Machine-learning estimates, not calculations

At the ML-r2SCAN+rVV10 level, cubic SrF₂(110) covered by cubic NaBr(100) shows a work of separation W_sep of 0.33 J m⁻².